ML-r²SCAN+rVV10 predicts that MnGeS₄ in P2, monoclinic (at 300 K) has a median τph (heat carriers) of 15.3 ps.
ML-r2SCAN predicts that NaS₂O₈ in P2₁2₁2₁, orthorhombic (at 300 K) has a median τph (heat carriers) of 2.47 ps.
ML-r2SCAN predicts that Ba6TiO8 in P31 (at 300 K) has a median τph (heat carriers) of 8.4 ps.
ML-r2SCAN predicts that BaZrLu₂O₆ in R3̄c, rhombohedral (at 300 K) has a median τph (heat carriers) of 10.6 ps.
ML-r2SCAN gives NbLu₃O₇ in P2₁2₁2₁, orthorhombic (at 300 K) a median τph (heat carriers) of 10.6 ps.
ML-r2SCAN predicts that SnPtS₄ in C2/m, monoclinic (at 300 K) has a median τph (heat carriers) of 32.9 ps.
ML-r²SCAN+U gives Co₂Cr₄O₉ in P3̄c1, trigonal (at 300 K) a median τph (heat carriers) of 24.6 ps.
ML-r2SCAN predicts that LaCaNO in R3m, rhombohedral (at 300 K) has a median τph (heat carriers) of 5.5 ps.
ML-r2SCAN gives NbTa₃Li₂₈N₁₆ in I4̄, tetragonal (at 300 K) a median τph (heat carriers) of 7.4 ps.
ML-r²SCAN+rVV10 predicts that BiSb₂AuSe₃S₄ in P1̄, triclinic (at 300 K) has a median τph (heat carriers) of 13.3 ps.
ML-r2SCAN gives IrGaZnO₄ in C2/c, monoclinic (at 300 K) a median τph (heat carriers) of 46 ps.
ML-r2SCAN gives KNaLaVO5 in P4/nmm (at 300 K) a median τph (heat carriers) of 6.5 ps.
ML-r²SCAN+rVV10 gives SrCl₂ (strontium chloride) in Pnma, orthorhombic (at 300 K) a median τph (heat carriers) of 3.86 ps.
ML-r²SCAN+U gives CuFe2(AsO4)2 in P-1 (at 300 K) a median τph (heat carriers) of 11.5 ps.
ML-r2SCAN gives La3Si2O8I in C2/c (at 300 K) a median τph (heat carriers) of 4.5 ps.
ML-r2SCAN predicts that VO(PO₄) (vanadyl phosphate) in P2₁2₁2₁, orthorhombic (at 300 K) has a median τph (heat carriers) of 6.3 ps.
ML-r2SCAN gives LiCsS in P4/nmm, tetragonal (at 300 K) a median τph (heat carriers) of 10.2 ps.
ML-r²SCAN+rVV10 gives PrLaF₆ in P321, trigonal (at 300 K) a median τph (heat carriers) of 4.5 ps.
ML-r2SCAN gives W₂AcYN₆ in C2/c, monoclinic (at 300 K) a median τph (heat carriers) of 15.1 ps.
ML-r²SCAN+rVV10 gives Ca₃P₄ in Fdd2, orthorhombic (at 300 K) a median τph (heat carriers) of 9.0 ps.
ML-r2SCAN gives Ca₄SrSe₅ in C2/m, monoclinic (at 300 K) a median τph (heat carriers) of 13.1 ps.
ML-r²SCAN+rVV10 gives Hg₂Ge₂AsP₃ in C2, monoclinic (at 300 K) a median τph (heat carriers) of 29.7 ps.
ML-r²SCAN+rVV10 predicts that Zn₄Se₃S in Pmn2₁, orthorhombic (at 300 K) has a median τph (heat carriers) of 99 ps.
ML-r2SCAN gives Ga5Ge2 in Cmc21 (at 300 K) a median τph (heat carriers) of 25.6 ps.